| formula | space group | theory | result |
|---|---|---|---|
| La₃AuSn₂ | Pnma | ML-r2SCAN | best-axis ρλ 71 ×10⁻¹⁶ Ω m² |
| YAu₂BiZn | P2₁/m | ML-r2SCAN+rVV10 | imaginary relative permittivity (2nk) at 633 nm 24.2 |
| AgPb | R3̄ | ML-r2SCAN | electronic density of states at the Fermi level N(EF) 0.358 per eV per atom |
| Ta₂SiFe | P4/mmm | ML-r2SCAN | transverse speed of sound 2.70 km/s |
| Cu₂Pd₃O₅ | P1 | ML-r2SCAN+U | estimated Eg^dir 0.60 eV |
| CaZn(SO₄)₂ | P1 | ML-r2SCAN + SOC | spin-splitting coefficient α for conduction electrons 0.0411 eV Å |
| La2Ag17 | R-3m | ML-r2SCAN | daylight transmittance of a 10 nm film 42.5 % |
| SrPd₄Al₆ | P6̄m2 | ML-r2SCAN | best-axis ρλ 8.7 ×10⁻¹⁶ Ω m² |